* RbInGeCl6(100) in P21: ML-r²SCAN+rVV10 E_surf 0.2 J/m^2
* Ta3Mn3Ni11Au(10-1) in P2/m: ML-DFT-r2SCAN E_surf 2.4 J/m^2
* La3LuO6 in Ia-3, (111) surface: ML-DFT-r2SCAN E_surf 0.7 J/m^2
* ZnSc2Se4 in Pnma, (101) surface: ML-r²SCAN+rVV10 E_surf 0.7 J/m^2